* B in Ti at 650 K: ML-r²SCAN grain boundary segregation free energy -0.37 eV
* Sn dissolved in Ag at 650 K: ML-r²SCAN grain boundary segregation free energy -0.14 eV
* Nb in Ni at 550 K: ML-r²SCAN grain boundary segregation free energy -0.62 eV
* Mg in Mo at 550 K: ML-r²SCAN grain boundary segregation free energy -0.53 eV
* As dissolved in Cu at 700 K: ML-r²SCAN grain boundary segregation free energy -0.59 eV
* Cr dissolved in Ag at 850 K: ML-r²SCAN grain boundary segregation free energy -0.03 eV
* O dissolved in Ag at 600 K: ML-r²SCAN grain boundary segregation free energy -0.36 eV
* Ge dissolved in Pd at 600 K: ML-r²SCAN grain boundary segregation free energy -0.60 eV
* S dissolved in W at 850 K: ML-r²SCAN grain boundary segregation free energy -2.88 eV
* Ir in Ni at 650 K: ML-r²SCAN grain boundary segregation free energy -0.21 eV
* Pt dissolved in Co at 650 K: ML-r²SCAN grain boundary segregation free energy -0.30 eV
* Sb dissolved in Co at 600 K: ML-r²SCAN grain boundary segregation free energy -0.68 eV
* Ga dissolved in Au at 550 K: ML-r²SCAN grain boundary segregation free energy -0.29 eV
* O in Cu at 500 K: ML-r²SCAN grain boundary segregation free energy -0.87 eV
* Mg in Pt at 650 K: ML-r²SCAN grain boundary segregation free energy 0.04 eV
* La dissolved in Al at 550 K: ML-r²SCAN grain boundary segregation free energy -1.81 eV